| Formula | Symmetry | System | Method | Remark | Result |
|---|---|---|---|---|---|
| manganese | P63/mmc | Al at infinite dilution | ML-r²SCAN | - | solution enthalpy referenced to the pure solute element -0.70 eV |
| BiW on a-SiO2 | - | - | ML-r²SCAN | a learned potential made the glass; this method failed a lab check | gate electrode EWF 3.99 eV |
| YPd2Ho | P63/mmc | (10-13) surface | ML-r²SCAN | - | E_vac − EF 3.27 eV |
| bcc vanadium | - | Ge at infinite dilution | ML-r²SCAN | - | solution enthalpy referenced to the pure solute element -1.35 eV |
| titanium | P63/mmc | Mo at infinite dilution | ML-r²SCAN | - | solution enthalpy referenced to the pure solute element 0.59 eV |
| MgMn2Se3 | P63/mcm | - | ML-r²SCAN | - | hole effective mass mp* 0.78 m₀ |
| HfS3(001)/RbLaS2(10-11) | - | - | ML-r²SCAN+rVV10 with HSE06 band edges | - | valence band lineup (film measured from the substrate) -0.93 eV |
| Li3MgSi4 | P41 | - | ML-r²SCAN | - | plasma frequency ωp 2.37 eV |